Surrogate-model predictions for known or invented materials (not first-principles results):

With ML-DFT (r2SCAN), we obtain for AgGeBi2AsPd7 [R3, No. 146] a crystallographic density D_x of 10.6 g/cm³. Calculations on weberite-type Y3TaO7 [C222_1, No. 20] (at 300 K) with ML-DFT (r2SCAN) yield a median phonon group velocity (heat-carrying modes) of 3.18 km s⁻¹. Calculations on SrLi6Mn3SN2O3 [P1, No. 1] with ML-DFT (r2SCAN) yield an average volume per atom of 11.8 Å³ per atom. With ML-r2SCAN+U shifted to the HSE06 gap, we obtain for AgCoPO4 [I-4, No. 82] a double refraction at long wavelengths of 0.0132. With ML-DFT (r2SCAN), we obtain for KSc7U2RhSe3S9 [Pmm2, No. 25] an energy change from FM to the most stable non-FM ordering of -8 meV per magnetic atom. Calculations on Ac4PbOS6 [Cm, No. 8] with ML-DFT (r2SCAN) yield an equivalent Debye temperature for the first phonon frequency moment of 303 K. With ML-DFT (r2SCAN), we obtain for AgLaV2O5Cl [Pmma, No. 51] an energy change from FM to the most stable non-FM ordering of -3 meV per magnetic atom. With ML-r2SCAN, against HSE06's band edges, we obtain for a vanadium substitutional on antimony in BiSbO3 [P2_1/c, No. 14] a trap depth of the deepest defect level, relative to the nearest band edge of 1.47 eV. With ML-DFT (r2SCAN), we obtain for the barium aluminum niobium oxide Ba2AlNbO6 [P6_3/mmc, No. 194] a cohesive energy (E_coh) of 6.35 eV atom⁻¹. Calculations on intermetallic MgZr2Ir3 [Pmn2_1, No. 31] with ML-DFT (r2SCAN) yield a product of bulk resistivity and mean free path (ρ_0λ) along the optimal axis of 10.1 ×10⁻¹⁶ Ω m². With ML-DFT (r2SCAN), we obtain for La3Rh2YAl3 [P-62m] a bulk modulus of elasticity of 72 GPa. Calculations on intermetallic PtInSn4 [P2_1/m, No. 11] with ML-DFT (r2SCAN) yield an imaginary part of the dielectric constant due to interband transitions at 0.5 eV of 119. Calculations on S vacancy in CuAlSeS [I212121] with ML-hybrid DFT (HSE06) (remark: further charges may be stable) yield an E_CBM - E(0/-) of 0.73 eV. Calculations on BaTaF7 [P21/m] with ML-DFT (r2SCAN) yield an estimated band gap volume deformation potential of 0.02 eV. Calculations on the sodium vanadium oxide Na3VO4 [I-42m, No. 121] with ML-hybrid DFT (HSE06) yield a reflectivity below the band gap of 0.0512. With ML-r2SCAN + spin-orbit coupling, we obtain for C12H18Br2 [P2_1/c, No. 14] a magnitude of the valence-band spin splitting of 0.00 meV. Calculations on Sn2SO [Pmn2_1, No. 31] with ML-r2SCAN+rVV10 and r2SCAN yield a maximum effective transverse piezoelectric coefficient e_31,f of 0.51 C m⁻². With ML-DFT (r2SCAN), we obtain for intermetallic Th3Ni6Zn2 [Im-3m, No. 229] an imaginary part of the dielectric constant due to interband transitions at 5 eV of 7.48. Calculations on Sc4MgPd5 [P4/mmm] with ML-DFT (r2SCAN) yield a minimum reflectance of the dip of 23.8 %. With ML-DFT (r2SCAN), we obtain for intermetallic Y3HfRh4 [P4/mmm, No. 123] an optical reflectivity R at 550 nm of 41.5 %. Calculations on Gd3GaO6 [Cmc21] with ML-DFT (r2SCAN) yield a constant-volume specific heat capacity at 298 K of 0.314 kJ/(kg K). With ML-DFT (r2SCAN), we obtain for Ra3Sc2O5F2 [I4/mmm, No. 139] (at 300 K) a median mean free path of heat carriers of 21.5 nm. Calculations on BaZn3Ga7Au3S16 [C2/c, No. 15] with ML-r2SCAN and r2SCAN+rVV10 yield a reflectivity below the band gap of 0.179. With ML-DFT (r2SCAN), we obtain for intermetallic La2Pt12Ga7 [P6_3/mmc, No. 194] an electronic density of states at the Fermi level N(E_F) of 0.344 per eV per atom.